# Values estimated by a neural network for known or invented materials (not first-principles results)

Calculations on the HgₓZn₁₋ₓS (x = 0.5)/InₓGa₁₋ₓP (x = 0.625) interface, strained to In₀.₃₇₅Ga₀.₆₂₅As (001) with ML-HSE06 + SOC (remark: this method failed a lab check) yield a ΔEv (Hg₀.₅Zn₀.₅S relative to In₀.₆₂₅Ga₀.₃₇₅P) of -0.45 eV.
With ML-r²SCAN, we obtain for Cu₂LaLiO₄ in #129 an electron band mass of 1.05 m_e.
With ML-r²SCAN with hybrid band edges, we obtain for a Si₀.₆Sc₀.₄O₁.₈ gate dielectric on InGaP₂ (remark: a learned potential made the glass; this method failed a lab check) a conduction band offset (Si₀.₆Sc₀.₄O₁.₈ minus InGaP₂) of 3.03 eV.
With ML-r²SCAN, we obtain for neutral Vac_O in O₄SnZr in #115 (O-rich) an energy of formation of 4.26 eV.